# Estimates from a network trained on simulations for possibly hypothetical materials

Compound  Space group  Case  Functional  Mean of the two principal surface stresses (tension positive) [N/m]
Nb5Al3(0001) surface  P63/mcm  -  ML-DFT (r2SCAN)  1.60
BaAu2As2(101) surface  I4/mmm  -  ML-DFT (r2SCAN)  0.75
Cd3Fe2N3O13F6(100) surface  P-1  -  ML-r2SCAN+U  0.32
LaVO4 (lanthanum vanadate)  I41/amd  (101) slab  ML-DFT (r2SCAN)  0.35
Ru7Co(011) surface  Immm  -  ML-DFT (r2SCAN)  2.65
AgZnGaO3(210) surface  P42/mnm  -  ML-r2SCAN+rVV10  0.05
MnNi3(001) surface  Pmmn  -  ML-DFT (r2SCAN)  1.59
C1b MnPtSb(110) surface  -  -  ML-DFT (r2SCAN)  0.97
IrMn  Pm-3m  (100) surface  ML-DFT (r2SCAN)  1.98
ZrTi2Pd4(101) surface  I4/mmm  -  ML-DFT (r2SCAN)  1.48
HfScAs(103) surface  P4/nmm  -  ML-DFT (r2SCAN)  1.75
Ni2SiS4(100) surface  Pnma  -  ML-r2SCAN+U  -0.26